The ML-estimated electronic dielectric constant associated with VO₅ (P6₃/mmc, #194) is 4.16.
Bear in mind that Cs5Re2F19 has an ML-estimated high-frequency dielectric constant of 2.12.
Property summary for Cr₂Te₄Zn: ML-estimated high-frequency dielectric constant, 9.8.